Approximate values from a learned model for known or invented materials (not calculations).

We ran ML-r2SCAN meta-GGA on the (20-1) facet of Pt-Ag compound PtAg<sub>5</sub> in C2/m and found that its work function is 4.52 eV.